Crystal  Space group  Theory  Remark  Result
Fe85Hf15 metallic glass  -  ML-r2SCAN meta-GGA  a learned potential made the glass  formation energy 0.06 eV/atom
Hg4In2Te2Se5  P21/c  ML-DD-r2SCANH with spin-orbit coupling  -  estimated band gap 1.06 eV